Estimated by a model fitted to DFT

ML-estimated HSE gives a defect pair of Cr in an interstitial position and a Ga interstitial in α-gallium nitride (remark: shallow levels aren't counted) a transition level above valence band (+3/+2) of 1.81 eV.
ML-predicted HSE predicts that a defect pair of a Se substitutional on O and a Zr substitutional on Si in low quartz (silica) (remark: shallow levels aren't counted) has a transition level above valence band (+3/+2) of 0.7 eV.
ML-HSE predicts that a defect pair of a Nb substitutional on Hf and Cu in an interstitial position in monoclinic hafnium oxide (P21/c) (remark: shallow levels aren't counted) has a transition level above valence band (+2/+1) of 3.43 eV.
ML-predicted HSE predicts that S on O's site next to interstitial Be in tetragonal SrTiO3 (I4/mcm) (remark: shallow levels aren't counted) has a transition level above valence band (+6/+4) of 1.16 eV.
ML-estimated HSE predicts that a defect pair of a Sr substitutional on Mo and a Ta substitutional on Mo in molybdenite (molybdenum disulfide) (P63/mmc) (remark: shallow levels aren't counted) has a transition level above valence band (-2/-3) of 1.24 eV.
estimated HSE gives Al on Si's site next to Cl on C's site in 4H-SiC (P63mc) (remark: shallow levels aren't counted) a transition level above valence band (+2/+1) of 2.24 eV.
surrogate HSE gives Hf on Ga's site next to interstitial As in CuAu-I ordered InGaAs2 (P-4m2) (an ordered alloy) (remark: shallow levels aren't counted) a transition level above valence band (+2/+1) of 0.46 eV.
estimated HSE gives a defect pair of a La substitutional on Al and a Lu substitutional on Al in alpha-alumina (R-3c) (remark: shallow levels aren't counted) a transition level above valence band (+1/0) of 0.94 eV.
ML-HSE predicts that interstitial H next to interstitial Li in C (Fd-3m) (remark: shallow levels aren't counted) has a transition level above valence band (+1/0) of 1.86 eV.
ML-estimated HSE predicts that a defect pair of a Re substitutional on Ga and a Ga vacancy defect in zinc-blende gallium arsenide (F-43m) (remark: shallow levels aren't counted) has a transition level above valence band (0/-1) of 0.23 eV.
ML-estimated HSE gives a defect pair of a Cl substitutional on O and a Ta substitutional on Zr in ZrSiO4 (zirconium silicate) (I41/amd) (remark: shallow levels aren't counted) a transition level above valence band (+2/+1) of 4.44 eV.
ML-HSE predicts that a defect pair of a Cu substitutional on Si and a La substitutional on Hf in hafnon (hafnium silicate) (remark: shallow levels aren't counted) has a transition level above valence band (-1/-2) of 1.85 eV.
estimated HSE gives a defect pair of an Y substitutional on Zr and a Zr vacancy defect in monoclinic zirconia (remark: shallow levels aren't counted) a transition level above valence band (-3/-5) of 2.29 eV.
estimated HSE gives a defect pair of a S substitutional on O and Ni in an interstitial position in beta-gallium oxide (C2/m) (remark: shallow levels aren't counted) a transition level above valence band (+1/0) of 3.24 eV.
estimated HSE predicts that a defect pair of a Pd substitutional on Ge and a Sn substitutional on Ge in zinc-blende SiGe (chemically ordered alloy) (remark: shallow levels aren't counted) has a transition level above valence band (-1/-2) of 1.08 eV.
estimated HSE gives a defect pair of a C substitutional on B and Cl in an interstitial position in c-boron nitride (remark: shallow levels aren't counted) a transition level above valence band (+2/+1) of 2.47 eV.